Properties predicted by machine learning for known or invented materials (not calculations):

formula  method  remark  result
SiO$_{2}$-Sc$_{2}$O$_{3}$ glass (molar ratio 96.4:3.6)  ML-DFT-r2SCAN  a learned potential made the glass  estimated gap with tail states 4.99 eV
Se$_{55}$Sb$_{30}$Ge$_{15}$ glass  ML-DFT-HSE06  a learned potential made the glass  estimated gap without tail states 1.82 eV
SiO$_{2}$-Al$_{2}$O$_{3}$-La$_{2}$O$_{3}$ glass (molar ratio 83:13.5:3.5)  ML-DFT-HSE06  a learned potential made the glass  estimated gap with tail states 5.77 eV
amorphous Mg55As39La6 oxide  ML-DFT-r2SCAN  a learned potential made the glass  estimated gap with tail states 3.61 eV